Neural-network predictions for known or invented materials

ML-DFT-r2SCAN run on Zr3Zn3Co2Cu2 in Cm, No. 8, (30-1) surface finished: surface energy = 1.78 J/m2
ML-DFT-r2SCAN run on InSnNbO6 in P4mm, No. 99, (001) surface finished: surface energy = 1.25 J/m2
ML-r2SCAN+rVV10 run on SrGeN2 in P-3, (0001) surface finished: surface energy = 1.16 J/m2
ML-DFT-r2SCAN run on DyRhZn in P-62m, No. 189, (21-31) surface finished: surface energy = 1.37 J/m2